Estimated by a model fitted to DFT

Compound	Space group	Case	Method	Remark	Result
ordered zincblende InGaAs<sub>2</sub>	#115	migration of the Ti interstitial, neutral	ML-estimated r²SCAN	-	migration barrier 0.86 eV
sapphire (Al<sub>2</sub>O<sub>3</sub>)	-	C atom occupying an O lattice site neighboring a Ta atom occupying an Al lattice site (CO–TaAl)	ML-predicted HSE06	-	E<sub>bind</sub> (energy cost of separating the pair) for (C<sub>O</sub>–Ta<sub>Al</sub>)<sup>+1</sup> from C<sub>O</sub><sup>-1</sup> + Ta<sub>Al</sub><sup>+2</sup> 2.26 eV
bixbyite Y<sub>2</sub>O<sub>3</sub>	#206	migration of the Cu interstitial, neutral	estimated r²SCAN	-	migration barrier 0.75 eV
orthorhombic HfO<sub>2</sub>	#29	Y atom occupying a Hf lattice site neighboring an interstitial N atom (Y<sub>Hf</sub>–N<sub>i</sub>)	surrogate HSE06	shallow levels aren't counted	(0/-2) transition level above the valence band 2.78 eV
ZnO	-	migration of the vanadium interstitial, neutral	surrogate r²SCAN	-	migration barrier 0.93 eV
AlN	-	Ca atom occupying an Al lattice site neighboring a P atom occupying a N lattice site (CaAl–PN)	surrogate HSE06	shallow levels aren't counted	(0/-1) acceptor level above the valence band 2.05 eV
GaN	-	interstitial Cl atom neighboring an interstitial Cl atom (Cl<sub>i</sub>–Cl<sub>i</sub>)	ML-estimated HSE06	-	E<sub>bind</sub> (energy cost of separating the pair) for (Cl<sub>i</sub>–Cl<sub>i</sub>)<sup>+1</sup> from Cl<sub>i</sub><sup>0</sup> + Cl<sub>i</sub><sup>+1</sup> 0.91 eV
sinoite (Si<sub>2</sub>N<sub>2</sub>O)	-	P atom occupying an O lattice site neighboring a S atom occupying an O lattice site (PO–SO)	ML-estimated HSE06	shallow levels aren't counted	(-1/-3) transition level above the valence band 6.58 eV
alpha-SnO	P4/nmm	Ag on Sn's site next to Si on O's site	ML-HSE06	-	E<sub>bind</sub> (energy cost of separating the pair) for neutral pair from neutral constituents 0.9 eV
ZrO2	P42/nmc	Zn migration by the vacancy mechanism, tetragonal, on Zr's site, paired with a vacancy of Zr, charge -6	estimated r²SCAN	-	migration barrier 2.39 eV
monoclinic HfZrO<sub>4</sub>	#7	Be atom occupying a Zr lattice site neighboring a vacant Hf site (BeZr–VHf), ordered alloy	surrogate HSE06	shallow levels aren't counted	(-3/-4) transition level above the valence band 2.09 eV
zircon-type ZrSiO<sub>4</sub>	#141	migration of the Sc interstitial, +3 charge state	ML-r²SCAN	-	migration barrier 0.57 eV
diamond (C)	-	substitutional P dopant neighboring an interstitial Ni atom (P<sub>C</sub>–Ni<sub>i</sub>)	estimated HSE06	-	E<sub>bind</sub> (energy cost of separating the pair) for (P<sub>C</sub>–Ni<sub>i</sub>)<sup>+2</sup> from P<sub>C</sub><sup>+1</sup> + Ni<sub>i</sub><sup>+1</sup> -1.39 eV
InP	-	Be atom occupying an In lattice site neighboring a C atom occupying a P lattice site (BeIn–CP)	ML-HSE06	-	E<sub>bind</sub> (energy cost of separating the pair) for (Be<sub>In</sub>–C<sub>P</sub>)<sup>-1</sup> from Be<sub>In</sub><sup>-1</sup> + C<sub>P</sub><sup>-1</sup> + h⁺ -0.35 eV
bixbyite In<sub>2</sub>O<sub>3</sub>	#206	diffusion of the Re<sub>In</sub>-Va<sub>In</sub> complex, -4 charge state	surrogate HSE06	-	migration barrier 2.42 eV
beta-Ga<sub>2</sub>O<sub>3</sub>	-	Ag atom occupying a Ga lattice site neighboring an interstitial H atom (Ag<sub>Ga</sub>–H<sub>i</sub>)	estimated HSE06	-	E<sub>bind</sub> (energy cost of separating the pair) for (Ag<sub>Ga</sub>–H<sub>i</sub>)<sup>+2</sup> from Ag<sub>Ga</sub><sup>+1</sup> + H<sub>i</sub><sup>+1</sup> 0.12 eV
4H-SiC	-	Re atom occupying a C lattice site neighboring an interstitial F atom (Re<sub>C</sub>–F<sub>i</sub>)	ML-predicted HSE06	shallow levels aren't counted	(+1/0) donor level above the valence band 1.97 eV
wurtzite BeO	#186	migration of the S interstitial, neutral	surrogate HSE06	-	migration barrier 1.46 eV
Ge	-	diffusion of the F<sub>Ge</sub>-Va<sub>Ge</sub> complex, -1 charge state	ML-estimated r²SCAN	-	migration barrier 1.32 eV
cubic BAs	-	Ti atom occupying a B lattice site neighboring an interstitial Fe atom (Ti<sub>B</sub>–Fe<sub>i</sub>)	ML-estimated HSE06	shallow levels aren't counted	(+1/0) donor level above the valence band 1.02 eV
2H-MoS2	P63/mmc	Be on Mo's site next to O on S's site	estimated HSE06	-	E<sub>bind</sub> (energy cost of separating the pair) for Fermi energy at the conduction band edge 0.21 eV
ordered crystalline InGaZnO<sub>4</sub>	#10	migration of the Co interstitial, +3 charge state	estimated HSE06	-	migration barrier 1.21 eV
Si	Fd-3m	Br migration by the interstitial mechanism, diamond-cubic, charge -1	ML-estimated r²SCAN	-	migration barrier 1.07 eV
GaP	-	In atom occupying a Ga lattice site neighboring an interstitial Mn atom (In<sub>Ga</sub>–Mn<sub>i</sub>)	ML-estimated HSE06	shallow levels aren't counted	(+1/0) donor level above the valence band 1.27 eV
CdTe	-	migration of the Ta interstitial, +2 charge state	ML-HSE06	-	migration barrier 1.35 eV
ZnSe	-	migration of the Pt interstitial, +1 charge state	ML-estimated HSE06	-	migration barrier 0.42 eV
bixbyite Sc<sub>2</sub>O<sub>3</sub>	#206	migration of the Co interstitial, neutral	ML-HSE06	-	migration barrier 0.88 eV
CaF2	Fm-3m	O on F's site next to Ti on Ca's site	estimated HSE06	-	E<sub>bind</sub> (energy cost of separating the pair) for neutral pair from neutral constituents 3.52 eV
hafnon (HfSiO<sub>4</sub>)	-	Lu atom occupying a Si lattice site neighboring a Ti atom occupying a Si lattice site (LuSi–TiSi)	surrogate HSE06	-	E<sub>bind</sub> (energy cost of separating the pair) for (Lu<sub>Si</sub>–Ti<sub>Si</sub>)<sup>-3</sup> from Lu<sub>Si</sub><sup>-1</sup> + Ti<sub>Si</sub><sup>-2</sup> -0.44 eV
AlAs	F-43m	Au migration by the interstitial mechanism, zinc-blende, charge -1	estimated HSE06	-	migration barrier 0.75 eV
rhombohedral LaAlO<sub>3</sub>	-	Br atom occupying an O lattice site neighboring a F atom occupying an O lattice site (BrO–FO)	ML-estimated HSE06	shallow levels aren't counted	(+4/+2) transition level above the valence band 0.21 eV
hexagonal La2O3	P-3m1	As on La's site next to Be on La's site	ML-predicted HSE06	shallow levels aren't counted	(-1/-3) transition level above the valence band 3.89 eV